None of the values below was calculated or measured; each is a machine-learned estimate of what the named method would yield. Some random noise has been added.

Method: estimated r²SCAN+rVV10; property: relaxed separation work (lower of the values for leaving the impurity on the film or on the substrate); structure: an overlayer of In(101) on TaN(110) (rock salt type) with B at an areal density of 4.6 nm^-2 at the buried interface (remark: this method has passed no lab check, and failed one on pairs that react); value: about 1.8 J m-2.
The estimated r2SCAN work of separation (relaxed separated slabs minus the joined interface, per unit area, with the impurity on its preferred side) for a film of Mo(110) on Co-terminated FeSi-type CoSi(111) with F at a dose of 4.0e14 cm^-2 at the interface (remark: not checked against measurements) is 2.2 J m-2.
In the estimated r2SCAN description of Bi(0001) deposited over F at 1.86 monolayer coverage on Al₂O₃(0001) (corundum type) (remark: not checked against measurements), the work of separation (relaxed, with the impurity staying on whichever surface gives the lower energy) is 1.5 J m-2.
The estimated r²SCAN+rVV10 value of the relaxed separation work for the W(110)/Hf-terminated orthorhombic perovskite-type SrHfO₃(101) junction incorporating 1.5e14 atoms/cm² of Mn (remark: this method failed a lab check: a work of adhesion's change between two substrates) is 2.35 J m-2.
For In(101) in contact with ruthenium diboride-type RuB₂(210) across an interface containing 7.7 C atoms per square nanometre (remark: this method has passed no lab check, and failed one on pairs that react), estimated r²SCAN+rVV10 gives the relaxed work of separation (cost per unit area of detaching the film, with the impurity on the more favourable face) as 1.4 J m-2.
Using estimated r2SCAN, we find that the relaxed interfacial work of separation for Sn(100) on molybdenum disilicide-type WSi₂(001) with H impurities at 3.9e14 cm⁻² trapped beneath the film (remark: not checked against measurements) is 1.17 J m-2.
In the estimated r2SCAN description of orthorhombic perovskite-type LaGaO₃(010) covered first with S at a dose of 7.7e14 cm^-2 and then with Ag(111) (remark: not checked against measurements), the relaxed work of separation (cost per unit area of detaching the film, with the impurity on the more favourable face) is about 0.8 J m-2.
For the Mo(110)/rock salt-type CaO(110) boundary decorated with F at a coverage of 0.44 ML (remark: this method failed a lab check: a work of adhesion's change between two substrates), we find the estimated r²SCAN+rVV10 relaxed interfacial work of separation to be about 1.86 J m-2.
The estimated r2SCAN data give the work of separation (relaxed, with the impurity staying on whichever surface gives the lower energy) for Pb(111) on V-terminated 211 MAX-type V₂AlC(0001) with C at 9.6 atoms per nm² trapped beneath the film (remark: not checked against measurements) as 1.3 J m-2.
The table lists the estimated r2SCAN work of adhesion (energy per area to part the interface into relaxed surfaces, leaving the impurity where the energy is lower) for the interface between Nb(110) and Ru-terminated caesium chloride-type RuSi(111) containing an amount of B equivalent to 1/3 ML (remark: not checked against measurements) as 4.2 J m-2.
For a system consisting of Cd(0001) on FeSi-type RhSi(001) with a sheet density of 1.8e14 Cl atoms per cm² between them (remark: not checked against measurements), the estimated r2SCAN work of separation (relaxed, with the impurity staying on whichever surface gives the lower energy) is 1.02 J m-2.
For Ag(111) deposited over an amount of F equivalent to 0.75 ML on molybdenum disilicide-type WSi₂(001) (remark: this method has passed no lab check, and failed one on pairs that react), estimated r²SCAN+rVV10 gives the work of separation after relaxation as 0.71 J m-2.
Result for an interface holding 9.4 H atoms per square nanometre between CoAl(110) and Hf-terminated aluminium diboride-type HfB₂(0001) (remark: this method has passed no lab check, and failed one on pairs that react), estimated r²SCAN+rVV10 level, work of adhesion (energy per area to part the interface into relaxed surfaces, leaving the impurity where the energy is lower): 2.55 J m-2.
What does estimated r2SCAN give for the relaxed separation energy per unit area of an interface holding an amount of C equivalent to 1/2 ML between Cu(111) and rock salt-type TiN(001) (remark: not checked against measurements)? about 1.13 J m-2.
For W(110) on rock salt-type TiC(001) with an amount of C equivalent to 1/2 ML where the two meet (remark: not checked against measurements), the relaxed separation energy per unit area at the estimated r2SCAN level of theory is 3.1 J m-2.
For the relaxed interfacial work of separation of a layer of Cu(001) on a substrate of VSi-terminated A15-type V₃Si(001) with F at 5.7 atoms per nm² sandwiched between them (remark: this method has passed no lab check, and failed one on pairs that react), estimated r²SCAN+rVV10 yields 1.21 J m-2.
Here the relaxed separation work (lower of the values for leaving the impurity on the film or on the substrate) for the interface between Pd(001) and rutile-type SnO₂(101) containing Zr at an areal density of 7.4 nm^-2 (remark: this method failed a lab check: a work of adhesion's change between two substrates) is given by estimated r²SCAN+rVV10 as 4.1 J m-2.
With the estimated r2SCAN functional, the interfacial work of separation for TiAl(101) on X1 oxyorthosilicate-type La₂SiO₅(1̄01) with B at 11.7 atoms per nm² between them (remark: not checked against measurements) works out to about 0.7 J m-2.
